compound & method & remark & Schottky barrier to the valence band [eV] \\
\hline
Si(111)–ScIn$_{3}$ interface & ML-r2SCAN with HSE06 band edges & this method failed a lab check & 0.88 \\
HfPt3 on AlGaAs2(110) & ML-r2SCAN with HSE06 band edges & this method failed a lab check & 0.87 \\
BeTe(110)–LaS interface & ML-r2SCAN with HSE06 band edges & this method failed a lab check & 0.75 \\
ZnO(10$\bar{1}$0)–AuAl$_{2}$ interface & ML-r2SCAN with HSE06 band edges & this method failed a lab check & 2.73 \\